LaCa4Ge2 [P42/mnm] by ML-r²SCAN -> estimated energy gap 0.00 eV
tetragonal La2Pd2AsScO2 [P4mm] by ML-r²SCAN -> estimated energy gap 0.00 eV